Q: What does ML-r2SCAN+rVV10 give for 1L Bi2Se3 on a Co (10-10) electrode?
A: The W_ad (unrelaxed) is 3.24 J/m^2.

Task: estimate the ML-hybrid DFT (HSE06) result for Vac_{Te} in orthorhombic RbSiTe2 (Fmm2) (remark: further charges may be stable).
Answer: E(+/0) - E_VBM 0.44 eV

Task: estimate the ML-r2SCAN with HSE06 band edges result for AuGa on Ge(110) (remark: this method failed a lab check).
Answer: Schottky barrier to the conduction band 0.70 eV

Q: What does ML-DFT (r2SCAN) give for CsNaGeSi5As6 (P21/m)?
A: The CBM effective mass is 0.53 m0.

Q: What does ML-hybrid DFT (HSE06) give for orthorhombic CsH8N3 (C222_1)?
A: The predicted band gap E_g is 3.78 eV.

Task: estimate the ML-DFT (r2SCAN) result for the (21-31) surface of Ti6HfN (R-3m).
Answer: WF 3.99 eV

Q: What does ML-r2SCAN+rVV10 give for a-AsSbTeS (atomic ratio As:Sb:Te:S = 5:29:35:31) (remark: a learned potential made the glass)?
A: The modulus of elasticity is 20.4 GPa.

Q: What does ML-DFT (r2SCAN) give for the (011) surface of Cr3Co3B4 (Amm2)?
A: The surface energy σ is 2.98 J/m^2.

Q: What does ML-r2SCAN, quasi-harmonic to first order give for rhombohedral O3SnTi (R3c)?
A: The α_V/3 at 300 K (r2SCAN) is 8.4 10⁻⁶/K.

Task: estimate the ML-DFT (r2SCAN) result for the monoclinic AuSr2Zn (1 0 -4) surface (P2_1/m).
Answer: surface energy σ 0.54 J/m^2

Q: What does ML-r2SCAN+rVV10 give for monoclinic AgHg2InSe4 (Cm) (remark: without LO-TO splitting)?
A: The ω_max(Γ) is 219 cm⁻¹.

Q: What does ML-DFT (r2SCAN) give for orthorhombic B3FMg5O9 (Pnma)?
A: The low-frequency dielectric constant is 7.0.

Q: What does ML-hybrid DFT (HSE06) give for W on N's site in InWN3 (P21/m) (remark: further charges may be stable)?
A: The E(+/0) - E_VBM is 2.03 eV.

Task: estimate the ML-r2SCAN+rVV10 with HSE06 band edges result for Se_{Te} in trigonal ordered CdSe0.5Te0.5 (P3m1) (optimal growth conditions for forming the defect) (remark: further charges may be stable).
Answer: formation energy for E_F in the middle of the band gap -0.08 eV

Task: estimate the ML-DFT (r2SCAN) result for tetragonal C2IrY (P4_1).
Answer: predicted band gap E_g 0.00 eV

Task: estimate the ML-HSE06 + spin-orbit coupling result for the GaAs1−xSbx (x = 0.9375)/ZnTe heterojunction on a (001) InP substrate (remark: this method failed a lab check).
Answer: VBM of the first layer relative to the second layer 0.77 eV

Q: What does ML-r2SCAN with hybrid band edges give for a-Sr0.7Zr0.3O1.3/GaN (remark: a learned potential made the glass; this method failed a lab check)?
A: The conduction band offset (insulator minus the semiconductor) is 1.55 eV.

Q: What does ML-r2SCAN+rVV10 give for Na4Y3MnS8 (R-3m)?
A: The plasma energy is 1.09 eV.

Q: What does ML-r2SCAN+rVV10 give for 1L Sb2Te3 on a Rh (100) electrode?
A: The W_ad (unrelaxed) is 3.07 J/m^2.

Q: What does ML-DFT (r2SCAN) give for Zn/β-Ga2O3 (100)?
A: The specific interface energy γ_i is 0.92 J/m^2.

Task: estimate the ML-r2SCAN+U result for triclinic Cu8Mn7O16Sn (P-1).
Answer: formation enthalpy -1.47 eV atom⁻¹

Task: estimate the ML-DFT (r2SCAN) result for an amorphous SiO2/HfO2 stack with an oxide layer whose cations are 75% gadolinium and 25% scandium (remark: a learned potential made the glass; this method failed a lab check; the HfO2 is largely crystalline).
Answer: change in threshold voltage -0.380 V

Q: What does ML-r2SCAN+U+rVV10 give for the rhombohedral Co2Na4NbNi2O9 (11-20) surface (R3m)?
A: The surface energy σ is 1.47 J/m^2.

Q: What does ML-hybrid DFT (HSE06) give for Rb3N2F9 (P321)?
A: The predicted band gap E_g is 6.04 eV.